Learned estimates of DFT results for materials that may not exist (not first-principles results)

Formula  Space group  Case  Theory  Remark  Result
Sc2PdPtSb2  Pm  (11-1) surface  ML-DFT (r2SCAN)  -  surface formation energy 1.3 J m-2
amorphous Te-Se-As (32 at.% Se and 15 at.% As, balance Te)  -  -  ML-r2SCAN+rVV10  a learned potential made the glass  volumetric mass density 5.2 g/cm3
orthorhombic silver mercury aluminum selenide (AgHg₂AlSe₄)  Pmn2₁, no. 31  fluorine-for-selenium substitution (F_Se), growth conditions giving the lowest defect formation energy  ML-r2SCAN with HSE06 band edges  further charges may be stable  formation energy (EF = Eg/2) 1.0 eV
trigonal aluminum niobium molybdenum oxide (AlNbMoO₇)  P3̄m1, no. 164  -  ML-r2SCAN and r2SCAN+rVV10  -  high-frequency dielectric constant 3.8
AgTe2  Pa-3  -  ML-r2SCAN0  -  total (electronic + ionic) dielectric constant 18
rhombohedral yttrium beryllium oxide (Y₄Be₃O₉)  R3, no. 146  -  ML-hybrid DFT (HSE06)  -  high-frequency dielectric constant 3.3
interface of In₀.₈₁₂₅Al₀.₁₂₅Ga₀.₀₆₂₅As with GaAs₀.₅₆₂₅P₀.₄₃₇₅ on a (001) GaAs substrate  -  -  ML-HSE06 + spin-orbit coupling  this method failed a lab check  Ev(In₀.₈₁₂₅Al₀.₁₂₅Ga₀.₀₆₂₅As) - Ev(GaAs₀.₅₆₂₅P₀.₄₃₇₅) 0.3 eV
hexagonal Sr₇Cl₂F₁₂  P6̄, no. 174  -  ML-hybrid DFT (HSE06)  -  high-frequency dielectric constant 2.4
interface of AlAs₀.₈₁₂₅P₀.₁₈₇₅ with InAs₀.₀₆₂₅P₀.₉₃₇₅ on a (001) InP substrate  -  -  ML-HSE06 + spin-orbit coupling  this method failed a lab check  Ev(AlAs₀.₈₁₂₅P₀.₁₈₇₅) - Ev(InAs₀.₀₆₂₅P₀.₉₃₇₅) 0.0 eV
monoclinic calcium magnesium fluoride (CaMg₅F₈)  C2, no. 5  -  ML-DFT (r2SCAN)  -  CBM effective mass 0.6 m0
trigonal calcium cadmium arsenide (CaCd₂As₂)  P3̄m1, no. 164  cadmium-on-arsenic antisite (Cd_As)  ML-DD-RSH-CAM  further charges may be stable  charge-state transition level (+1/0) referenced to the VBM 0.7 eV
orthorhombic yttrium aluminum germanide (Y₃Al₂Ge₂)  Immm, no. 71  -  ML-DFT (r2SCAN)  -  ρ(300 K) 40 μΩ-cm
orthorhombic rhodium monoarsenide (RhAs)  Pmmn, no. 59  -  ML-DFT (r2SCAN)  -  ρ(300 K) 44 μΩ-cm
monoclinic strontium chromium sulfide (SrCrS₂)  C2/c, no. 15  (112̄) surface  ML-DFT (r2SCAN)  -  surface formation energy 0.5 J m-2
Xe(100) covered by ferroelectric orthorhombic HfO₂(100)  -  -  ML-r2SCAN+rVV10  this method failed a lab check  W_sep 0.2 J m-2
cubic TiCrCuAl intermetallic  F4̄3m, no. 216  -  ML-DFT (r2SCAN)  -  ρ(300 K) 45 μΩ-cm